{"formula": "BaCu2GeS4", "sg": "P3121", "case": "Cu vacancy", "xc": "ML-HSE06 hybrid DFT", "remark": "further charges may be stable", "E_CBM - E(0/-1) [eV]": 2.3}
{"formula": "TbBi2O4Br", "sg": "P4/mmm", "case": "C on Bi's site", "xc": "ML-r²SCAN with HSE06 band edges", "remark": "further charges may be stable; 4f levels left out", "E_CBM - E(0/-1) [eV]": 0.6}
{"formula": "Ba3SnP3", "sg": "P21/c, no. 14", "case": "C on the P site", "xc": "ML-HSE06 hybrid DFT", "remark": "further charges may be stable", "E_CBM - E(0/-1) [eV]": 1.0}
{"formula": "strontium metagermanate (SrGeO3)", "sg": "P212121, no. 19", "case": "Tb on the Sr site", "xc": "ML-r²SCAN with HSE06 band edges", "remark": "further charges may be stable; 4f levels left out", "E_CBM - E(0/-1) [eV]": 0.8}